Estimated by a model fitted to DFT

α-quartz SiO2, extra H atom between lattice sites in the first coordination shell of an extra Cu atom between lattice sites by ML-predicted HSE06 → fixed-charge binding energy for Cu_i(-1) + H_i(-1) → Cu_i–H_i(-2) -0.35 eV
C (space group Fd-3m), As_C-Ni_i complex by ML-HSE06 → binding energy (positive if they attract) (As_C(+1) + Ni_i(0) → As_C–Ni_i(+1)) 0.18 eV
polar orthorhombic HfO2, Mg replacing a Hf atom paired with a K atom at an interstitial site by estimated HSE06 (remark: shallow levels aren't counted) → energy of the +1/-1 transition above the valence band top 1.02 eV
crystalline InGaZnO4, with Ga and Zn ordered in rows, Y on the Zn site paired with an O interstitial by ML-HSE06 (remark: shallow levels aren't counted) → ε(+1/-1) − E_V 2.08 eV
3C-SiC (space group F-43m), Sn on Si's site next to interstitial K by estimated HSE06 → binding energy when E_F lies at mid-gap 0.11 eV
sinoite (Si2N2O), Se substituting for O paired with Y on the Si site by estimated HSE06 (remark: shallow levels aren't counted) → +2/+1 charge-state transition energy above the VBM 0.81 eV
diamond-cubic Ge, N replacing a Ge atom next to a F interstitial by ML-HSE06 → binding energy of the complex formed via N_Ge(+1) + F_i(-1) → N_Ge–F_i(0) 1.13 eV
InGaAs2 (space group P-4m2), interstitially diffusing W in charge state +2, ordered zinc-blende by estimated r2SCAN → migration enthalpy 1.04 eV
Al2O3 (space group R-3c), migration of interstitial Mn, corundum, charge +4 by ML-estimated r2SCAN → energy barrier for diffusion (excluding formation) 3.65 eV
beta-Si3N4 (space group P63/m), nearest-neighbour configuration of one Sc atom in place of a host Si atom and the Li-on-Si substitution by ML-HSE06 → binding energy (attraction positive) for Li_Si(-2) + Sc_Si(-1) → Li_Si–Sc_Si(-3) -0.71 eV
diamond cubic Si, nearest-neighbor pair of an extra, interstitial Co atom and a C interstitial by ML-predicted HSE06 (remark: shallow levels aren't counted) → ε(0/-1) referenced to the valence band edge 0.87 eV
hexagonal La2O3, one Mg atom in place of a host La atom and one Fe atom in an interstitial position on neighbouring sites by ML-predicted HSE06 → reaction energy gain for Mg_La(-1) + Fe_i(+1) → Mg_La–Fe_i(0) 0.71 eV